# Machine-learning estimates for known or invented materials

With an ML model of a dielectric-dependent hybrid+SOC, we obtain for PbZrO3/Ba0.5Sr0.5HfO3 on LaAl0.25Y0.75O3(001) (remark: this method failed a lab check) a VBM of PbZrO3 relative to Ba0.5Sr0.5HfO3 of 1.17 eV. With ML-r²SCAN, we obtain for CrSe6Ti2V2 (R-3, no. 148) a predicted bandgap of 0.00 eV. With ML-r2SCAN+rVV10, we obtain for the (101) surface of AgSbSeS (Pnma) (from the bulk band edges) an ionization energy of 5.22 eV. With ML-HSE, we obtain for AgP2S6Ta (P-31c, no. 163) a predicted bandgap of 1.36 eV. With ML-r²SCAN, we obtain for wurtz-kesterite Li2S4SnZn a predicted bandgap of 2.74 eV. Calculations on rhombohedral SbI3 (0001)/cubic CaF2 (110), lattice match 2 with ML-r2SCAN+rVV10 with HSE06 band edges yield a VBM of SbI3 relative to CaF2 of 2.78 eV. Calculations on YIn3O6 (C2) with ML-r²SCAN yield a bulk modulus B of 158 GPa. With ML-r2SCAN+rVV10, we obtain for a-Bi0.47Ge0.36Ti0.17Ox (remark: a learned potential made the glass) a formation energy E_f of -1.85 eV atom⁻¹. Calculations on a-S0.32Te0.28Sb0.26Ga0.14 with ML-r2SCAN+rVV10 (remark: a learned potential made the glass) yield an elastic modulus of 25.0 GPa. With ML-r²SCAN, we obtain for a (0001)-oriented Bi4GaRhZr2 surface (R-3m, no. 166) a work function of 4.19 eV. Calculations on diamond (111) contacted by Nb3Te with ML-r²SCAN yield an energy per unit interface area of 3.09 J/m^2. Calculations on cubic ZnSe (100)/orthorhombic La3TaO7 (110) with ML-r2SCAN+rVV10 with HSE06 band edges yield a VBM of ZnSe relative to La3TaO7 of 1.64 eV.